Properties predicted by machine learning (not calculations)

ML-DFT-r2SCAN gives cubic Ca2Pd6Al (Fm-3m) a plasma energy of 4.28 eV.
ML-DFT-r2SCAN predicts that tetragonal Sr2NiPt3Si4 (P-4m2) has a plasma energy of 4.62 eV.
ML-DFT-r2SCAN gives cubic Ti6Pt7Ga16 (Fm-3m) a plasma energy of 2.26 eV.
ML-r2SCAN+rVV10, from the Fermi surface predicts that MgAgZn (P-62m) has a mean free-carrier plasma frequency ωpl of 6.41 eV.
ML-r2SCAN+rVV10 gives rhombohedral Tl3BiSe4 (R-3m) a plasma energy of 1.26 eV.
ML-DFT-r2SCAN gives monoclinic Ba2RhCuAu (P2_1/m) a plasma energy of 2.57 eV.
ML-DFT-r2SCAN predicts that orthorhombic Ba2CuGa3 (Pmm2) has a plasma energy of 3.21 eV.
ML-DFT-r2SCAN predicts that orthorhombic Ba2Ag3Bi2 (Cmcm) has a plasma energy of 2.26 eV.